ML estimates for possibly hypothetical materials:

We ran an ML model of the study of adsorption in HSE06+D4 (starting from r2SCAN's structures) on the Ti17Si18(100) surface (C2/m, no. 12) and found that its adsorption energy ΔE_Cl calculated with HSE06+D4 is -2.04 eV.

When LaZn/Si(111) is calculated with ML-r2SCAN with HSE06 band edges (remark: this method failed a lab check), the Schottky barrier to the conduction band is 0.31 eV.

We ran ML-DFT-r2SCAN on the AmP(110) surface (Fm-3m, no. 225) and found that its E_surf is 1.08 J/m2.

We ran ML-r2SCAN and HSE06 on CuFe2S4O16 (P-1, no. 2) and found that its ε(0) is 8.1.

We ran ML-DFT-r2SCAN on Sr2Y6Ni2As3Rh4 (P-4m2) and found that its estimated band-gap energy is 0.00 eV.

We ran ML-HSE06 with spin–orbit coupling on the In0.125Al0.3125Ga0.5625N/AlN heterojunction, (10−10) orientation, at the in-plane lattice constant of Al0.25Ga0.75N (remark: this method failed a lab check) and found that its valence band step from AlN to In0.125Al0.3125Ga0.5625N is 0.68 eV.

When the (100) surface of CdSi2Ag4Te5S2 (Cmc21) is calculated with ML-r2SCAN+rVV10, the ionization potential is 5.22 eV.

We ran ML-DFT-r2SCAN on the Cs2PdH4(100) surface (P4_2/mnm, no. 136) (from the bulk band edges) and found that its ionization potential is 4.52 eV.